Within ML-r2SCAN, Ba7Hf(BO3)6 [R-3] is found to have an estimated smallest direct gap including spin–orbit coupling (SOC) of 4.93 eV.
Within ML-r2SCAN, RbGeF5 [Cm] is found to have an estimated smallest direct gap including spin–orbit coupling (SOC) of 6.60 eV.